Estimates for ideal, clean interfaces

* R3m CsGeI3(11-20) on Fmmm Rb2P3(111): estimated r²SCAN+rVV10 separation work 0.36 J m-2
* I4/mcm Mo2B(001) on Pm-3m TbZn(100): estimated r²SCAN+rVV10 separation work 3.93 J m-2
* Ca3WO6(001)/InN(10-10) junction: estimated r²SCAN+rVV10 separation work 1.55 J m-2
* Fd-3m SrPd2(100) on P63/mmc NbSe2(0001): estimated r²SCAN+rVV10 separation work 1.59 J m-2